# Learned estimates of DFT results

| formula | symmetry | theory | estimated band gap Eg [eV] |
|---|---|---|---|
| LaSiAs2P | P21 | ML-hybrid DFT (HSE06) | 0.54 |
| KCuRhF6 | P42nm | ML-hybrid DFT (HSE06) | 2.93 |
| YBiGa15C11N15H26Te3 | P1 | ML-hybrid DFT (HSE06) | 2.28 |
| Li2GeSeS2 | Cm | ML-GW (G₀W₀@r2SCAN) | 3.85 |
| HfMo6S8 | P1 | ML-GW (G₀W₀@r2SCAN) | 1.06 |
| CdRh2Se4 | I-42m | ML-hybrid DFT (HSE06) | 0.91 |
| Na5Mo4W6F30 | P21/c | ML-hybrid DFT (HSE06) | 2.86 |
| Sr2CuO2ICl | I4mm | an ML model of an optimally tuned hybrid with spin-orbit coupling | 2.68 |